Formula  Space group  Functional  Remark  Maximum zone-center phonon frequency (no LO-TO splitting) [cm⁻¹]
Cd2FeVO6  I4/m  ML-r2SCAN+U  without LO-TO splitting  775